Machine-learning estimates, not calculations

LaZn₅(10-10) grown on ZnGeAs₂(110) by ML-estimated r2SCAN+rVV10 (remark: this method failed a lab check: work of separation) => work of separation 2.13 J/m²
LaTe(100) grown on PbSe(100) by ML-estimated r2SCAN+rVV10 (remark: this method failed a lab check: work of separation) => work of separation 1.2 J/m²
Zr₂InN(10-10) grown on Cu(111) by ML-estimated r2SCAN+rVV10 => work of separation 1.95 J/m²
CoO(100) grown on Cs₂O(10-14) by ML-estimated r2SCAN+rVV10 => work of separation 0.78 J/m²